Approximate values: calculated results with some random noise added.

The VBO (In0.0625Al0.3125Ga0.625Sb − Al0.8125Ga0.1875Sb) for the In0.0625Al0.3125Ga0.625Sb–AlGaSb (Al fraction 0.8125) heterointerface on a (001) GaSb substrate, according to approximate HSE06 + SOC, is 0.16 eV.
The ΔE_seg per defect obtained with approximate HSE06 (Ansatz, on a learned potential's structure, mesh ang: 24) for a Σ11(113) grain boundary in iridium with oxygen occupying interstitial position 1 is about -2.3 eV.
If you need the metastable (3+/4+) CTL above the VBM for the In–S complex (In_Ga–S_O) in beta-gallia (#12) (remark: In_Ga–S_O(+4) may not be converged), approximate r2SCAN gives 1.2 eV.
In the case of diffusion of interstitial Ru in monoclinic zirconium oxide (#14, 4+ charge state, unpaired electrons: 2), the E_m (3D, upper bound) from approximate r2SCAN is about 3.03 eV.
Q: What is the approximate r2SCAN+rVV10 with HSE06 band edges n-SBH for TiW(110) [bcc (110)] on a CuAlS2(110) substrate (remark: this method failed a lab check: a barrier's change between two metals on one substrate)? A: 1.3 eV.
The approximate HSE06 functional places the binding energy of the complex for neutral defects (energy cost of separating the pair) for the S–vacancy complex (S_As–V_In) in CuAu-type InGaAs2 (long-range-ordered alloy) (remark: v_In can rearrange into a lower defect) at 1.00 eV.
Result for NbB2 on Cd2SeTe(001) (remark: this method failed a lab check: a barrier's change between two contacts on one III–V crystal; this method failed a lab check: a barrier's change between two nitrides or other such compounds on Si or Ge), approximate r2SCAN with HSE06 band edges level, p-SBH: about 1.7 eV.
In the approximate HSE06 description of the F–F complex (F_O–F_O) in bixbyite scandium(III) oxide, the binding energy of the complex for F_O^{1+} + F_O^{1+} ⇌ (F_O–F_O)^{2+} (energy cost of separating the pair) is 0.09 eV.
If you need the segregation energy relative to the bulk for the Sb-doped a-Ti0.33(Si,Ge)0.67/Si0.5Ge0.5 junction (dopant in place of Ge at film site 7, adjacent to 4 Ti and 2 Ge, sample 1), approximate r2SCAN (VASP, relaxed) gives about -1.63 eV.
Going by approximate HSE06, the binding energy of the complex for neutral defects (energy cost of separating the pair) for B on Ga's site next to interstitial H in wurtzite GaN (P63mc) should be about 1.7 eV.
The table lists the approximate r2SCAN+rVV10 unrelaxed work of adhesion for the TaC(100)/1L-Sb2Te3 junction as 0.61 J/m2.
With exchange and correlation described by approximate HSE06, the dopant energy at the interface relative to that in bulk Si0.25Ge0.75 for Bi_Ge or Bi_Si at the Ge/Si0.25Ge0.75(001) heterointerface (1.59×10¹⁴ cm⁻²) (remark: the alloy is an ordered stand-in) is 0.0 eV.
The table lists the approximate dielectric-dependent hybrid + SOC CBO (β-Al0.75In0.5Ga0.75O3 − β-Al0.25Ga1.75O3) for the β-(Al0.125Ga0.875)2O3–β-Al0.75In0.5Ga0.75O3 heterointerface on a (001) β-Ga2O3 substrate as -0.31 eV.
The shift in the Schottky barrier for electrons that approximate HSE06 + SOC assigns to Si-site In at the junction of amorphous Ti0.33(Si,Ge)0.67 with Si0.5Ge0.5 (sample no. 4, layer 3, site no. 1, local environment: 3 Ge, 1 Si) is about 0.37 eV.
Applied to Al_Ge or Al_Si at the Ge/Si0.25Ge0.75(001) heterointerface (1.59×10¹⁴ cm⁻²) (remark: the alloy is an ordered stand-in), approximate r2SCAN gives the energy of transfer from bulk Si0.25Ge0.75 to bulk germanium as -0.3 eV.
We report the approximate HSE06 solute energy difference (germanium interior minus silicon interior) for substitutional Sn on Ge or Si sites at the Ge/Si(001) interface (1.69×10¹⁴ cm⁻²) as -0.02 eV.
At the approximate r2SCAN (VASP, on a learned potential's structure, cutoff ev: 450, mesh ang: 32, semicore: True) level, the ΔE_seg per defect for the Ru (10-11) GB with interstitial N (site 3, 2× supercell) is about -0.1 eV.
